Estimated by a model fitted to DFT

hexagonal Ta3AlC2(0001)/tetragonal TaAs(101) junction / surrogate r2SCAN+rVV10 / work of interfacial separation 4.3 J/m²
hcp Lu(10-10)/orthorhombic PdSi(011) junction / surrogate r2SCAN+rVV10 / work of interfacial separation 4.1 J/m²
bcc Nb(110)/orthorhombic W2C(111) junction / surrogate r2SCAN+rVV10 / work of interfacial separation 4.7 J/m²
Cmcm NbB(010) on P42/m PdS(001) / surrogate r2SCAN+rVV10 (remark: this method failed a lab check: work of separation) / work of interfacial separation 4.1 J/m²
Fd-3m CoAl2O4(110) on Pnma LaLuO3(100) / surrogate r2SCAN+rVV10 / work of interfacial separation 2.9 J/m²
cubic Cu3Au(111)/trigonal Ta2C(0001) junction / surrogate r2SCAN+rVV10 / work of interfacial separation 4.2 J/m²
cubic SrTiO3(110)/orthorhombic LaGaO3(001) junction / surrogate r2SCAN+rVV10 / work of interfacial separation 3.1 J/m²
Ni(001)/Ti-terminated Ti3SiC2(0001) (312 MAX type) interface / surrogate r2SCAN+rVV10 (remark: this method has passed no lab check, and failed one on pairs that react) / work of separation (WoS) 5.3 J/m²
P4/mmm NbRu(110) on Pm-3n Mo3Si(111) / surrogate r2SCAN+rVV10 / work of interfacial separation 4.9 J/m²
R-3m RbErO2(0001) on P-3m1 AgScSe2(10-10) / surrogate r2SCAN+rVV10 / work of interfacial separation 0.3 J/m²
orthorhombic SrSn(010)/cubic CoSi2(111) junction / surrogate r2SCAN+rVV10 / work of interfacial separation 1.5 J/m²
P-6m2 ZrTe(10-10) on Pmmn Ag3Sn(001) / surrogate r2SCAN+rVV10 / work of interfacial separation 0.7 J/m²